Formula, Space group, Case, Method, Remark, Result
Al₀.₂₅Ga₀.₇₅As₀.₅P₀.₅/Ga₀.₃₁₂₅Al₀.₆₈₇₅As heterojunction (substrate: In₀.₁₂₅Ga₀.₈₇₅As(001)), -, -, ML-HSE06 with spin–orbit coupling, this method failed a lab check, valence band offset ΔE_v (positive if lower in Al₀.₆₈₇₅Ga₀.₃₁₂₅As) 0.14 eV
amorphous La88Si6Nb6 oxide, -, -, ML-r²SCAN+rVV10, a learned potential made the glass, elastic modulus (E) 79 GPa
MgZnS2, P-4m2, "Mg migration by the interstitial mechanism, charge: 2, path: the easiest", ML-r²SCAN+rVV10 on a learned potential's paths, -, E_mig 0.81 eV
P4/nmm ThOSe(001) on I4/mmm Ba2ZnN2(001), -, -, ML-r²SCAN+rVV10, this method failed a lab check, separation work 0.68 J m⁻²
93SiO₂-4.8Y₂O₃-2.1Sc₂O₃ glass (mol%), -, -, ML-DFT (r2SCAN), a learned potential made the glass, E_form -3.01 eV/atom
hexagonal AuHfPd₄Ga₂ intermetallic, P6̄m2, -, ML-DFT (r2SCAN), -, ω_p 5.01 eV
SiGe(110)/MgPd interface, -, -, ML-r²SCAN with HSE06 band edges, this method failed a lab check, electron Schottky barrier 0.70 eV
Si₀.₆₄Al₀.₃₆O₁.₆₈₇N₀.₀₈₉ glass, -, -, ML-DFT (r2SCAN), a learned potential made the glass, E_form -2.85 eV/atom
Nb4BiSe, P4mm, -, "ML-r²SCAN, quasi-harmonic to first order", -, r2SCAN-calculated average linear thermal expansivity at room temperature 10.8 ×10⁻⁶ K⁻¹
TlPS2, Cc, -, ML-r²SCAN+rVV10, -, K_0 22.5 GPa
trigonal barium mercury fluoride (Ba₂HgF₆), P3̄, "(0001) facet, from the bulk band edges", ML-hybrid DFT (HSE06), -, ionization potential 7.98 eV
orthorhombic Y₂MnGe₄O₁₂, Cmme, -, ML-hybrid DFT (HSE06), -, predicted VBM–CBM gap 3.27 eV
triclinic SnSb₁₂O₂₀, P1̄, -, ML-r²SCAN+rVV10, -, modulus of rigidity 22.5 GPa
β-AlIn0.5Ga0.5O3/β-Sc1.5Ga0.5O3 on β-Al1.25In0.5Ga0.25O3(001), -, -, an ML model of a dielectric-dependent hybrid with spin–orbit coupling, this method failed a lab check, valence band offset ΔE_v (positive if lower in β-Sc₁.₅Ga₀.₅O₃) 0.04 eV
orthorhombic Li₂In₄AlAs₃Te₄ (110), Cmc2₁, -, ML-r²SCAN+rVV10, -, surface formation energy 0.49 J m⁻²
triclinic strontium bismuth titanium oxide (Sr₂BiTiO₆), P1̄, -, ML-hybrid DFT (HSE06), -, predicted VBM–CBM gap 0.47 eV
Ba6Mg8Al14Ag5, P4/mmm, -, ML-DFT (r2SCAN), -, predicted VBM–CBM gap 0.00 eV
VN(100) contact to 1L PdS₂, -, -, ML-r²SCAN+rVV10, -, energy per unit area to separate the interface into unrelaxed slabs 0.81 J m⁻²
tetragonal SrZnAsF, P4/nmm, Tb incorporated on the Zn sublattice (Tb_Zn), ML-hybrid DFT (HSE06), further charges may be stable; 4f levels left out, trap level E_t − E_v (0/-) 1.54 eV
Ni(001)/LiTaO₃(112̄0), -, -, ML-r²SCAN+rVV10, this method failed a lab check, ideal work of separation (W_sep) 1.76 J m⁻²
monoclinic Sr₂NiIn₂ intermetallic, C2/m, (001) facet, ML-DFT (r2SCAN), -, workfunction 2.82 eV
Ni(111)/CaTiO₃(100), -, -, ML-r²SCAN+rVV10 with HSE06 band edges, -, electron Schottky barrier 0.24 eV
amorphous Ti84Nb16 oxide, -, -, ML-r²SCAN with HSE06's shift, a learned potential made the glass; this method failed a lab check, predicted optical gap E_opt from Tauc extrapolation 4.01 eV
cubic Pr₂Ge₂O₇, Fd3̄m, Al incorporated on the Ge sublattice (Al_Ge), ML-hybrid DFT (HSE06), further charges may be stable; 4f levels left out, trap level E_t − E_v (+/0) 0.40 eV